Estimated by a model fitted to DFT

compound  space group  system  theory  remark  result
beta-Ga2O3  C2/m  I on O's site next to interstitial Co  ML-predicted HSE06  -  binding energy, neutral complex from neutral partners -0.45 eV
zinc-blende GaAs  F-43m  substitutional tin on the gallium sublattice next to interstitial copper  surrogate HSE06  -  energy released by the reaction Sn_Ga(+1) + Cu_i(+1) → Sn_Ga–Cu_i(+2) -0.27 eV
hexagonal La2O3  -  Ta on La's site next to interstitial Be  ML-predicted HSE06  -  association energy for Ta_La(-2) + Be_i(0) → Ta_La–Be_i(-2) 0.77 eV
cubic Sc2O3  -  nearest-neighbor pair of a Mg_Sc substitution and As substituting for Sc  surrogate HSE06  shallow levels aren't counted  position of the -1/-3 level above the VBM 4.72 eV
h-BN  -  Mo occupying one B site immediately neighbouring one Be atom in place of a host B atom  ML-estimated HSE06  -  binding energy (positive if they attract) (Be_B(-1) + Mo_B(-1) → Be_B–Mo_B(-2)) -0.34 eV
ferroelectric orthorhombic HfO2  -  Mn on the Hf sublattice adjacent to one C atom in place of a host O atom  surrogate HSE06  -  binding energy (positive if they attract) (C_O(-2) + Mn_Hf(-1) → C_O–Mn_Hf(-3)) 0.3 eV
bixbyite In2O3  Ia-3  extra Cu atom between lattice sites as a nearest neighbour of a single Zn atom replacing In  ML-estimated HSE06  -  binding energy of the complex formed via Zn_In(-1) + Cu_i(+1) → Zn_In–Cu_i(0) 0.98 eV
SiC  P63mc  W_Si with a neighbouring V_Si carrying total charge +3, 4H  surrogate r2SCAN  -  diffusion barrier 4.83 eV
zinc-blende CdTe  -  nearest-neighbour pair of Si at a site normally held by Cd and a single Ni interstitial  ML-predicted HSE06  -  complex binding energy, Si_Cd(+2) + Ni_i(0) → Si_Cd–Ni_i(+2) 0.19 eV
wurtzite GaN  -  P on Ga's site next to a vacancy of N  estimated HSE06  -  binding energy at E_F = mid-gap -0.9 eV
rhombohedral LaAlO3  -  complex of germanium in place of one lanthanum atom and phosphorus at an oxygen site  surrogate HSE06  -  binding energy of the neutral pair 3.33 eV
wurtzite AlN  -  C on Al's site next to Mn on Al's site  ML-predicted HSE06  shallow levels aren't counted  thermodynamic charge transition level (-3/-4) from the valence band 5.53 eV
theta-Al2O3  C2/m  N on O's site next to Sc on Al's site  estimated HSE06  shallow levels aren't counted  0/-1 charge-state transition energy above the VBM 2.63 eV
HfZrO4  -  interstitial Cr atoms in charge state +1, ordered ferroelectric  ML-r2SCAN  -  migration enthalpy 2.31 eV
alpha-quartz GeO2  P3121  Hf occupying one Ge site as a nearest neighbour of a single Ta atom replacing Ge  ML-HSE06  -  binding energy with pair and constituents neutral 0.3 eV
ZnS  F-43m  migration of interstitial lanthanum, zinc-blende, charge +3  ML-HSE06  -  activation energy for migration 1.36 eV